Predictions of a model fitted to DFT for possibly hypothetical materials.

Calculations on W2CuTbO8 in No. 2 with ML-r²SCAN yield a hole Frohlich coupling of 4.8.
Calculations on VSr2KSeN4 in No. 15 with ML-r²SCAN yield a hole Frohlich coupling of 3.4.
Calculations on PbCs2Ge in No. 88 with ML-r²SCAN yield a hole Frohlich coupling of 1.91.
Calculations on K6Lu2P2SeO10 in P-1 with ML-r²SCAN yield a hole Frohlich coupling of 13.3.
With ML-r²SCAN, we obtain for zircon-type VPrO4 a hole Frohlich coupling of 5.5.
Calculations on Be4TeSe2O in No. 121 with ML-r²SCAN yield a hole Frohlich coupling of 0.66.
Calculations on ZnNa2SiO4 in No. 82 with ML-r²SCAN yield a hole Frohlich coupling of 7.0.
With ML-r²SCAN, we obtain for Rb2CNO4 in P3121 a hole Frohlich coupling of 20.8.
With ML-r²SCAN, we obtain for VTaCu6S8 in No. 115 a hole Frohlich coupling of 0.117.
Calculations on PdRb2F6 in No. 225 with ML-r²SCAN yield a hole Frohlich coupling of 17.8.
Calculations on Ga2Li3K3Si6O18 in No. 4 with ML-r2SCAN+rVV10 and r2SCAN yield a hole Frohlich coupling of 13.1.
Calculations on CuLaTeS in No. 14 with ML-r2SCAN+rVV10 and r2SCAN yield a hole Frohlich coupling of 0.75.
With ML-r2SCAN+rVV10 and r2SCAN, we obtain for CuLaBaTe3 in No. 63 a hole Frohlich coupling of 1.41.
With ML-r²SCAN, we obtain for ZrPtBa2O6 in No. 225 a hole Frohlich coupling of 3.4.
With ML-r2SCAN+rVV10 and r2SCAN, we obtain for Te3SeO8 in P-1 a hole Frohlich coupling of 4.5.
With ML-r2SCAN+rVV10 and r2SCAN, we obtain for CdInPSe in R3m a hole Frohlich coupling of 0.49.